Surrogate-model predictions

Compound & Theory & Remark & Result \\
\hline
cubic ZrIr$_3$(110)/tetragonal AgIn$_5$Se$_8$(001) stack & surrogate r²SCAN+rVV10 & this method failed a lab check: work of separation & ideal work of separation (W$_{sep}$) 2.53 J/m2 \\
cubic CsCl(110)/cubic SiGe(110) stack & surrogate r²SCAN+rVV10 & - & ideal work of separation (W$_{sep}$) 0.31 J/m2 \\
cubic Li$_2$Te(111)/orthorhombic Sb$_2$S$_3$(100) stack & surrogate r²SCAN+rVV10 & - & ideal work of separation (W$_{sep}$) 0.31 J/m2 \\
orthorhombic NdGaO$_3$(001)/rhombohedral NaHF$_2$(11$\bar{2}$0) stack & surrogate r²SCAN+rVV10 & - & ideal work of separation (W$_{sep}$) 1.15 J/m2 \\
tetragonal IrO$_2$(101)/tetragonal TiH$_2$(101) stack & surrogate r²SCAN+rVV10 & - & ideal work of separation (W$_{sep}$) 4.27 J/m2 \\
orthorhombic InI(010)/trigonal ZrSe$_2$(0001) stack & surrogate r²SCAN+rVV10 & - & ideal work of separation (W$_{sep}$) 0.35 J/m2 \\
rhombohedral B$_{13}$C$_2$(01$\bar{1}$2)/hexagonal TaS$_2$(0001) stack & surrogate r²SCAN+rVV10 & - & ideal work of separation (W$_{sep}$) 1.89 J/m2 \\
tungsten carbide-type MoC(10$\bar{1}$1)/Mo(110) interface & surrogate r²SCAN+rVV10 & this method has passed no lab check, and failed one on pairs that react & separation work 4.53 J/m2 \\
hexagonal NbN(10$\bar{1}$0)/hexagonal BaAg$_5$(10$\bar{1}$0) stack & surrogate r²SCAN+rVV10 & - & ideal work of separation (W$_{sep}$) 1.83 J/m2 \\
cubic ScSe(100)/tetragonal MoSi$_2$(001) stack & surrogate r²SCAN+rVV10 & - & ideal work of separation (W$_{sep}$) 1.87 J/m2 \\
hexagonal CdSe(11$\bar{2}$0)/rhombohedral TlBiTe$_2$(0001) stack & surrogate r²SCAN+rVV10 & - & ideal work of separation (W$_{sep}$) 0.33 J/m2 \\
rhombohedral ZnCO$_3$(10$\bar{1}$4)/orthorhombic CrSBr(001) stack & surrogate r²SCAN+rVV10 & - & ideal work of separation (W$_{sep}$) 0.27 J/m2 \\